A fitted model's guesses for known or invented materials (not calculations).

Compound	Symmetry	Functional	Hole mass [m_e]
InBSe3	Cc, no. 9	ML-r2SCAN+rVV10	1.02
C7H13N3O5	P21	ML-r2SCAN+rVV10	10.2
HfRaSiO5	C2/c, no. 15	ML-r²SCAN	2.52
SbAgCrO5	P-1, no. 2	ML-r2SCAN+U	3.8
Bi2LuO4Cl	P4/mmm, no. 123	ML-r²SCAN	1.09
Y2Ba2S5	Pbam, no. 55	ML-r2SCAN+rVV10	1.09
LaKPH	P21/c, no. 14	ML-r²SCAN	1.53
Na7InCu4Ag4Cl16	Cm	ML-r2SCAN+rVV10	2.76